Learned estimates of DFT results (not simulated directly)

## yttrium(III) telluride (Y2Te3) (C2/m, monoclinic)
ML-GW (G₀W₀@r²SCAN) results
predicted band gap: 1.67 eV